Machine-learning estimates, not calculations

ML-predicted HSE06 hybrid DFT run on 3C-carborundum, nickel interstitial adjacent to a nickel interstitial (remark: shallow levels aren't counted) finished: E(+1/+2) - E_VBM = 0.44 eV